Task: estimate the ML-r2SCAN result for B₄O₉P₂ [No. 62].
Answer: mean phonon frequency 635 1/cm

Q: What does ML-r2SCAN+U give for CuNiS2 [C2/m]?
A: The mean phonon frequency is 212 1/cm.

Q: What does ML-r2SCAN+U+rVV10 give for MnGaBrCl4 [C2/m]?
A: The mean phonon frequency is 164 1/cm.

Q: What does ML-r2SCAN give for Sr₃AsP₂ [No. 189]?
A: The mean phonon frequency is 155 1/cm.

Task: estimate the ML-r2SCAN result for AlYBa₃TeO₅ [No. 1].
Answer: mean phonon frequency 257 1/cm

Q: What does ML-r2SCAN+rVV10 give for PbBaCs₂Sb₂ [No. 26]?
A: The mean phonon frequency is 70.1 1/cm.

Q: What does ML-r2SCAN+rVV10 give for BaSn₆TePt₂O₁₆ [No. 35]?
A: The mean phonon frequency is 357 1/cm.

Q: What does ML-r2SCAN give for Sn₂Y [No. 65]?
A: The mean phonon frequency is 109 1/cm.

Task: estimate the ML-r2SCAN result for PbCd2HfO6 [R3].
Answer: mean phonon frequency 291 1/cm

Task: estimate the ML-r2SCAN result for Cu₄Tm₈Ca₅O₂₁ [No. 87].
Answer: mean phonon frequency 304 1/cm

Q: What does ML-r2SCAN give for dicalcium silicate [No. 11]?
A: The mean phonon frequency is 409 1/cm.

Q: What does ML-r2SCAN+rVV10 give for La7AlSb8 [F-43m]?
A: The mean phonon frequency is 111 1/cm.

Task: estimate the ML-r2SCAN result for Ag₆BaO₄ [No. 52].
Answer: mean phonon frequency 188 1/cm

Q: What does ML-r2SCAN give for barium orthostannate [No. 11]?
A: The mean phonon frequency is 259 1/cm.

Q: What does ML-r2SCAN give for TcCuBa₂S₆ [No. 87]?
A: The mean phonon frequency is 174 1/cm.

Q: What does ML-r2SCAN give for CoSr₆N₅ [No. 193]?
A: The mean phonon frequency is 233 1/cm.

Task: estimate the ML-r2SCAN+rVV10 result for Na2InAlSe4 [I-4].
Answer: mean phonon frequency 160 1/cm

Q: What does ML-r2SCAN give for niobium pentoxide [No. 59]?
A: The mean phonon frequency is 382 1/cm.

Task: estimate the ML-r2SCAN+rVV10 result for palladium disulfide [No. 166].
Answer: mean phonon frequency 242 1/cm

Q: What does ML-r2SCAN give for TiTl₄O₃S [No. 11]?
A: The mean phonon frequency is 197 1/cm.

Task: estimate the ML-r2SCAN result for SiPSe [No. 5].
Answer: mean phonon frequency 265 1/cm

Task: estimate the ML-r2SCAN result for BaHf₄Si₂GeRuO₁₇ [No. 2].
Answer: mean phonon frequency 405 1/cm

Task: estimate the ML-r2SCAN+rVV10 result for TmKTe₂ [No. 166].
Answer: mean phonon frequency 100 1/cm

Q: What does ML-r2SCAN+U give for MgGeMoO₅ [No. 15]?
A: The mean phonon frequency is 389 1/cm.